Neural-network predictions for known or invented materials (not simulated directly).

With ML-r²SCAN+rVV10, we obtain for amorphous Al76Ta15Hf9 oxide (remark: a learned potential made the glass) a mass density of 4.97 g/cm^3.